Estimated by a model fitted to DFT

{"compound": "Ti6Ge5(010) on an YTaO4(001) substrate", "method": "ML-r²SCAN+rVV10", "remark": "this method failed a lab check: work of separation", "ideal work of separation [J m⁻²]": 1.39}
{"compound": "Ta4AlC3(0001) on a Dy(10-11) substrate", "method": "ML-r²SCAN+rVV10", "ideal work of separation [J m⁻²]": 3.14}
{"compound": "Pt(111)/TiSi2(010) (C54 structure)", "method": "ML-r²SCAN+rVV10", "remark": "this method has passed no lab check, and failed one on pairs that react", "ideal work of separation [J m⁻²]": 4.19}
{"compound": "Au(100) on a HfW2(100) substrate", "method": "ML-r²SCAN+rVV10", "ideal work of separation [J m⁻²]": 4.52}
{"compound": "NbAu2(10-10) on a Nb(110) substrate", "method": "ML-r²SCAN+rVV10", "ideal work of separation [J m⁻²]": 4.79}
{"compound": "P6/mmm LaZn5(11-21) on Cmc21 Si2N2O(110)", "method": "ML-r²SCAN+rVV10", "remark": "this method failed a lab check: work of separation", "ideal work of separation [J m⁻²]": 2.17}
{"compound": "VNi3(112) on a ZrGe2(010) substrate", "method": "ML-r²SCAN+rVV10", "ideal work of separation [J m⁻²]": 3.84}
{"compound": "Pmn21 Cu2ZnSiS4(010) on P63/mmc LiO(10-10)", "method": "ML-r²SCAN+rVV10", "ideal work of separation [J m⁻²]": 0.22}
{"compound": "InAs(111)A on a cubic C(111) substrate", "method": "ML-r²SCAN+rVV10", "ideal work of separation [J m⁻²]": 2.78}
{"compound": "TaSb2(001) on a Ru(0001) substrate", "method": "ML-r²SCAN+rVV10", "ideal work of separation [J m⁻²]": 4.14}
{"compound": "Co2FeSi(110) on a ZrGe(110) substrate", "method": "ML-r²SCAN+rVV10", "ideal work of separation [J m⁻²]": 2.87}
{"compound": "P63/m LaBr3(10-10) on P-3m1 ThCu2P2(0001)", "method": "ML-r²SCAN+rVV10", "ideal work of separation [J m⁻²]": 0.32}